These calculated values have been blurred a little, so none is exact

approximate HSE06 predicts that Li at an interstitial site and one C atom in place of a host O atom on neighbouring sites in monoclinic HfO2 (P21/c) (remark: C_O–Li_i(+5) may not be converged) has a fixed-charge binding energy (q = +5) of -0.62 eV.